Surrogate-model predictions

When the Na₄OI₂(001)/BaMg₂Sb₂(101̄1) interface is calculated with surrogate r²SCAN+rVV10, the work of separation is 0.32 J/m^2. We ran surrogate r²SCAN+rVV10 on the MgCu₂(111)/Nb₃Au(111) interface and found that its work of separation is 3.59 J/m^2. We ran surrogate r²SCAN+rVV10 on the Hf₅Si₃(101̄0)/MoC(112̄0) interface and found that its work of separation is 4.33 J/m^2. We ran surrogate r²SCAN+rVV10 on the AuSn₄(110)/RbN₃(101) interface (remark: this method failed a lab check: work of separation) and found that its work of separation is 0.46 J/m^2. When the Mo(110)–MnP-type PdSi(111) interface is calculated with surrogate r²SCAN+rVV10 (remark: this method has passed no lab check, and failed one on pairs that react), the work of separation is 3.96 J/m^2. We ran surrogate r²SCAN+rVV10 on the Ca₃WO₆(101̄)/InGaAs₂(100) [zincblende (110)] interface and found that its work of separation is 1.24 J/m^2. When the SrMg(110)/B₂O₃(011̄1) interface is calculated with surrogate r²SCAN+rVV10 (remark: this method failed a lab check: work of separation), the work of separation is 0.67 J/m^2. When the HoHg(100)/Y₂Ti₂O₇(100) interface is calculated with surrogate r²SCAN+rVV10 (remark: this method failed a lab check: work of separation), the work of separation is 2.54 J/m^2. When the ScRh₃(110)/TiH₂(112) interface is calculated with surrogate r²SCAN+rVV10, the work of separation is 3.59 J/m^2. We ran surrogate r²SCAN+rVV10 on the SrAg₅(0001)/NdB₆(111) interface and found that its work of separation is 1.63 J/m^2. When Pmmn Cu3Al(021) on P4/nmm SrHCl(001) is calculated with surrogate r²SCAN+rVV10 (remark: this method failed a lab check: work of separation), the work of separation is 0.43 J/m^2. When the AuSn(101̄1)/PrOI(001) interface is calculated with surrogate r²SCAN+rVV10 (remark: this method failed a lab check: work of separation), the work of separation is 0.32 J/m^2.